# Machine-learning estimates (not calculations)

ML-HSEsol run on monoclinic SnGe7Te6Se2 (No. 9) finished: formation enthalpy = -0.1 eV per atom